According to ML-HSE06, Ti5NbSi2Ge4 [Cmce, no. 64] has a predicted band gap of 0.00 eV.

According to ML-HSE06, Gd2Zr2O7 [Ama2] has a predicted band gap of 5.15 eV.

According to ML-HSE06, CsNa2NpCl6 [R3, no. 146] has a predicted band gap of 3.90 eV.

According to ML-HSE06, KTl3Sc2O8 [P-3m1] has a predicted band gap of 2.35 eV.

According to ML-HSE06, CsRb2Au3 [P4/mmm, no. 123] has a predicted band gap of 0.86 eV.

According to ML-HSE06, KRb4GaO4 [Pbca] has a predicted band gap of 3.58 eV.

At the ML-DD-r²SCANH with spin-orbit coupling level, FrRb2Ag3As2 [R-3m, no. 166] shows a predicted band gap of 1.99 eV.

According to ML-HSE06, NaGe2Br5 [C2, no. 5] has a predicted band gap of 2.55 eV.